Output of a DFT surrogate for possibly hypothetical materials:

Calculations on Zn$_6$MoO$_8$ (space group I422) with ML-r2SCAN yield a B of 164 GPa.
Calculations on the (01-12) facet of Ca$_3$WO$_6$ (space group R-3) (from the bulk band edges) with ML-r2SCAN yield an electron affinity χ of 1.45 eV.
With ML-r2SCAN, we obtain for ScTi$_2$Ba (space group P4/mmm) an unscreened Drude plasma energy of 2.38 eV.
Calculations on Mg$_7$Ag$_2$Bi$_4$Pb$_7$O$_{28}$ (space group R3m) with ML-DD-r²SCANH with spin-orbit coupling yield a DD-r²SCANH E$_g$(min. direct) − E$_g$(fundamental) of 0.024 eV.
With ML-r2SCAN, we obtain for Cs$_3$GdSb$_2$O$_6$ (space group P2) a hole-polaron binding energy E$_b$ of 164 meV.
Calculations on Ba$_{10}$V$_6$O$_{25}$ (space group P-6) with ML-r2SCAN yield a strongest IR peak position of 808 cm^-1.
With ML-r2SCAN, we obtain for Ba$_3$SrTaGaO$_8$ (space group Cmmm) an elastic constant C$_{44}$ of 55.7 GPa.
Calculations on NaCl-type NaI with ML-r²SCAN+rVV10 yield a ΔE$_f$ with SOC of -1.49 eV/atom.